Estimates for ideal, clean interfaces

Task: estimate the ML-predicted r2SCAN+rVV10 result for YMg (100)/Y2C3 (100).
Answer: work of separation 2.5 J/m2

Task: estimate the ML-predicted r2SCAN+rVV10 result for Cu (110)/HoHg (111).
Answer: work of separation 2.8 J/m2

Q: What does ML-predicted r2SCAN+rVV10 give for Sn (100) on top of MgWO4 (−111) (remark: this method failed a lab check: a work of adhesion's change between two substrates)?
A: The work of separation is 0.4 J/m2.

Q: What does ML-predicted r2SCAN+rVV10 give for Pb (001) on top of ZrSiO4 (101) (remark: this method failed a lab check: a work of adhesion's change between two substrates)?
A: The work of separation is 0.8 J/m2.

Q: What does ML-predicted r2SCAN+rVV10 give for PtGe (001)/Pt2Si (101)?
A: The work of separation is 2.4 J/m2.

Q: What does ML-predicted r2SCAN+rVV10 give for Pt3Sn (111) on top of MgB-terminated MgB2 (10−14) (remark: this method has passed no lab check, and failed one on pairs that react)?
A: The work of separation is 2.9 J/m2.

Task: estimate the ML-predicted r2SCAN+rVV10 result for HfSi2 (001)/GaGeTe (0001) (remark: this method failed a lab check: work of separation).
Answer: work of separation 0.4 J/m2

Q: What does ML-predicted r2SCAN+rVV10 give for I4/mmm TiAl3(112) on Fd-3m YPt2(110)?
A: The work of separation is 3.4 J/m2.